ML estimates for materials that may not exist.

With ML-r2SCAN+U, we obtain for Ni3SnO5 in P3 (remark: without LO-TO splitting) an ω_max(Γ) of 650 cm^-1.